A fitted model's guesses for possibly hypothetical materials (not simulated directly).

With ML-PBEsol, we obtain for Fe4Ni13Pt5Ru (C2) an electrical resistivity at 300 K of 9.7 uOhm cm. With ML-r²SCAN, we obtain for Ti2TaAu2N2 (P63/mmc) an electrical resistivity at 300 K of 33.7 uOhm cm. With ML-r²SCAN, we obtain for LaNiPt2Si (Cmmm) an electrical resistivity at 300 K of 34.4 uOhm cm. Calculations on AuCrSrTe3 (Pca21) with ML-r²SCAN yield an electrical resistivity at 300 K of 130 uOhm cm. With ML-r²SCAN, we obtain for CuGa2ZnZr (I4mm) an electrical resistivity at 300 K of 15.4 uOhm cm. Calculations on La6SSe2 (P21/c) with ML-r²SCAN yield an electrical resistivity at 300 K of 228 uOhm cm. With ML-r²SCAN, we obtain for B2C6Ta7 (Immm) an electrical resistivity at 300 K of 25.9 uOhm cm. Calculations on Ba2C6N (P-3m1) with ML-r²SCAN yield an electrical resistivity at 300 K of 14.8 uOhm cm. Calculations on In3Mg6Tl (P21/m) with ML-r²SCAN yield an electrical resistivity at 300 K of 15.1 uOhm cm. With ML-r²SCAN, we obtain for B4HoZn (P6/mmm) an electrical resistivity at 300 K of 13.7 uOhm cm. Calculations on Ba2ScAg3Sb4 (Cm) with ML-r²SCAN yield an electrical resistivity at 300 K of 45.5 uOhm cm. With ML-PBEsol, we obtain for NiTi2Zn (Pmmm) an electrical resistivity at 300 K of 37.2 uOhm cm.